{"compound": "C₁₀H₁₈O₂", "space_group": "P2₁", "method": "ML-HSE06", "electronic permittivity": 2.40}
{"compound": "Sn₂GeS₄", "space_group": "P2₁", "method": "ML-HSE06, on the structure from r2SCAN+rVV10", "electronic permittivity in HSE06": 7.63}
{"compound": "Ag₂ZnSiTeS₃", "space_group": "Cm", "method": "ML-r2SCAN", "electronic permittivity": 6.76}
{"compound": "Er₂ZrO₄Se", "space_group": "P4/mmm", "method": "ML-r2SCAN", "electronic permittivity by r2SCAN": 5.50}
{"compound": "Ag₂MgSiTe₄", "space_group": "P1", "method": "ML-r2SCAN", "electronic permittivity": 7.94}
{"compound": "AgC₁₂Si₂O₈Cl", "space_group": "P2₁", "method": "ML-r2SCAN and r2SCAN+rVV10", "electronic permittivity": 3.06}
{"compound": "RbYMgIn₂S₆", "space_group": "I4/mcm", "method": "ML-r2SCAN", "electronic permittivity by r2SCAN": 4.91}
{"compound": "Ga2SbP", "space_group": "P-4m2", "method": "ML-r2SCAN and r2SCAN+rVV10", "electronic permittivity": 12.4}
{"compound": "LaSc(BO₃)₂", "space_group": "P1̄", "method": "ML-r2SCAN", "electronic permittivity": 3.53}
{"compound": "Nd₃BiO₆", "space_group": "Cmc2₁", "method": "ML-HSE06", "electronic permittivity": 4.35}
{"compound": "Ca₂CdS₃", "space_group": "P3̄m1", "method": "ML-HSE06", "electronic permittivity": 5.20}
{"compound": "Pb3MgSe4", "space_group": "R-3m", "method": "ML-HSE06", "electronic permittivity": 12.3}
{"compound": "CsAg₅Te₃", "space_group": "P4₂/mnm", "method": "ML-r2SCAN and r2SCAN+rVV10", "electronic permittivity": 10.2}
{"compound": "K₂NaBiF₆", "space_group": "Fm3̄m", "method": "ML-HSE06", "electronic permittivity": 2.13}
{"compound": "Rb₂MnVF₆", "space_group": "Fm3̄m", "method": "ML-r2SCAN+U and HSE06", "electronic permittivity": 2.29}
{"compound": "K₂PtO₂", "space_group": "I4/mmm", "method": "ML-r2SCAN", "electronic permittivity": 3.39}
{"compound": "LaO(IO₃)", "space_group": "Pca2₁", "method": "ML-r2SCAN", "electronic permittivity by r2SCAN": 4.10}
{"compound": "AgCo(SO₄)₂", "space_group": "R3̄", "method": "ML-r2SCAN+U and HSE06", "electronic permittivity": 3.65}
{"compound": "KNaAc₂N₄H₄", "space_group": "P2₁/m", "method": "ML-HSE06", "electronic permittivity": 4.02}
{"compound": "Sr₂AlNbO₆", "space_group": "Pc", "method": "ML-r2SCAN", "electronic permittivity": 4.27}
{"compound": "Sr₃Bi₂", "space_group": "Pnma", "method": "ML-r2SCAN", "electronic permittivity by r2SCAN": 9.9}
{"compound": "ZnGeSiO5", "space_group": "P1", "method": "ML-r2SCAN0", "electronic permittivity": 2.96}
{"compound": "GeO(SeO3)", "space_group": "P212121", "method": "ML-r2SCAN", "electronic permittivity by r2SCAN": 3.31}
{"compound": "Ba₂₄Zr₅MoO₃₆", "space_group": "P3̄", "method": "ML-r2SCAN", "electronic permittivity": 4.06}
{"compound": "SbScO₄", "space_group": "P1̄", "method": "ML-r2SCAN", "electronic permittivity by r2SCAN": 4.25}
{"compound": "CuInPbS₄", "space_group": "I4̄", "method": "ML-HSE06", "electronic permittivity": 7.92}
{"compound": "CaCrI₆", "space_group": "R3̄", "method": "ML-HSE06", "electronic permittivity": 7.45}
{"compound": "LaLuAgSbS₅", "space_group": "P1", "method": "ML-r2SCAN and r2SCAN+rVV10", "electronic permittivity": 8.2}
{"compound": "Cd₃SeS₂", "space_group": "Cc", "method": "ML-r2SCAN", "electronic permittivity": 5.86}
{"compound": "La₃V₂O₃S₄", "space_group": "P6₃", "method": "ML-r2SCAN+U and HSE06", "electronic permittivity": 7.26}
{"compound": "MgIn₈S₁₃", "space_group": "Imm2", "method": "ML-HSE06", "electronic permittivity": 6.08}
{"compound": "Mg2HgSe3", "space_group": "Cc", "method": "ML-r2SCAN", "electronic permittivity": 5.62}